Properties predicted by machine learning for materials that may not exist (not first-principles results):

compound  symmetry  case  theory  remark  result
Mg2Ni3Ge2Te4O17  C2/c, No. 15  -  ML-HSE06 hybrid DFT  -  static k value 10.8
Fm-3m Au(110) on P-3m1 CaCd2Sb2(0001)  -  -  ML-r2SCAN+rVV10 with HSE06 band edges  this method failed a lab check  n-SBH 0.54 eV
CaAl4Zn5Mo  P6/mmm, No. 191  -  ML-r2SCAN, from the Fermi surface  -  directionally averaged Drude plasma energy 3.68 eV
NaErS2 (0001) on top of Zn3Mo2O9 (001)  -  -  ML-r2SCAN+rVV10 with HSE06 band edges  4f levels left out  valence-band edge of NaErS2 above that of Zn3Mo2O9 1.91 eV
63TeO2-34ZnO-3TiO2 glass (mol%)  -  -  ML-r2SCAN with HSE06's shift  a learned potential made the glass; this method failed a lab check  estimated optical band gap (Tauc) 3.72 eV
KCu2NbSe4  Ama2  N on Se's site  ML-HSE06 hybrid DFT  further charges may be stable  ε(0/-1) − E_v 0.61 eV
Sr2LaInSe4  P2/m  -  ML-HSE06 with spin-orbit coupling  -  estimated bandgap 0.56 eV
KLaTa2O7  P4122, No. 91  -  ML-r2SCAN meta-GGA  -  K_0 158 GPa
BaYHfAlO6  P-1, No. 2  -  ML-DFT (PBEsol)  -  shear elastic modulus 87 GPa
AlPO4 (0001) on top of KBr (100)  -  -  ML-r2SCAN+rVV10 with HSE06 band edges  -  valence-band edge of AlPO4 above that of KBr -1.65 eV
RhPdP  P4/nmm, No. 129  neutral vacancy on the palladium sublattice (V_Pd), Pd-rich  ML-r2SCAN meta-GGA  -  ΔE_f 1.02 eV
amorphous As22S78  -  -  ML-HSE06 hybrid DFT  a learned potential made the glass  estimated bandgap energy with band tails omitted 2.89 eV